# Machine-learning estimates for known or invented materials

Crystal & Symmetry & Method & Ideal solar cell efficiency for a 0.5 μm thick absorber with direct absorption only [%] \\
\hline
Mg$_{3}$Co$_{3}$(AsO$_{4}$)$_{4}$ & P2$_{1}$/c & ML-r²SCAN+U shifted to the HSE06 gap & 0.0 \\
Gd2Mo4O15 & P-1 & ML-r²SCAN shifted to the HSE06 gap & 0.0 \\
Bi$_{2}$AlS$_{4}$Br & C2/m & ML-r²SCAN+rVV10 shifted to the HSE06 gap & 6.6 \\
BaCu2GeSeO3 & P1 & ML-r²SCAN+rVV10 shifted to the HSE06 gap & 6.7 \\
Sc$_{2}$SnO$_{4}$ & Pca2$_{1}$ & ML-r²SCAN shifted to the HSE06 gap & 1.8 \\
LiHgSCl & Pbam & ML-r²SCAN+rVV10 shifted to the HSE06 gap & 0.7 \\
Mg$_{2}$CuUO$_{6}$ & I4/mmm & ML-r²SCAN shifted to the HSE06 gap & 1.7 \\
Pb$_{2}$In$_{2}$Se$_{5}$ & P-3m1 & ML-r²SCAN+rVV10 shifted to the HSE06 gap & 15.6 \\
Ca$_{2}$SBr$_{2}$ & P-3m1 & ML-r²SCAN+rVV10 shifted to the HSE06 gap & 0.0 \\
In3Nb2Br9 & P63/mmc & ML-r²SCAN+rVV10 shifted to the HSE06 gap & 23.6 \\
PbY$_{2}$ZrO$_{6}$ & C2 & ML-r²SCAN shifted to the HSE06 gap & 0.0 \\
KCoScBr$_{6}$ & C2 & ML-r²SCAN+U+rVV10 shifted to the HSE06 gap & 0.2 \\
Sr$_{6}$S$_{5}$Se & C2/m & ML-r²SCAN+rVV10 shifted to the HSE06 gap & 0.1 \\
BaCaTe$_{2}$ & P6$_{3}$/mmc & ML-r²SCAN+rVV10 shifted to the HSE06 gap & 4.6 \\
RbThMnN4 & P21/m & ML-r²SCAN shifted to the HSE06 gap & 14.5 \\
BiIn2Se4 & P4/nnc & ML-r²SCAN shifted to the HSE06 gap with spin–orbit coupling & 20.1 \\
CoCrO$_{3}$ & Cmc2$_{1}$ & ML-r²SCAN+rVV10 shifted to the HSE06 gap & 10.4 \\
Al$_{2}$ZnNiO$_{6}$ & R-3 & ML-r²SCAN+U shifted to the HSE06 gap & 6.9 \\
MgCoMnF$_{6}$ & P4$_{2}$nm & ML-r²SCAN+U shifted to the HSE06 gap & 0.0 \\
Cs$_{3}$RbRh$_{2}$O$_{8}$ & P-3m1 & ML-r²SCAN shifted to the HSE06 gap & 16.2 \\
BaSrAuBi & F-43m & ML-r²SCAN shifted to the HSE06 gap with spin–orbit coupling & 10.2 \\
SrTi$_{2}$O$_{5}$ & Cmcm & ML-r²SCAN shifted to the HSE06 gap & 0.1 \\
RhMo$_{3}$O$_{12}$ & P1 & ML-r²SCAN+U shifted to the HSE06 gap & 25.7 \\
Ge$_{2}$PdPtS$_{8}$ & P2/m & ML-r²SCAN+rVV10 shifted to the HSE06 gap & 22.2 \\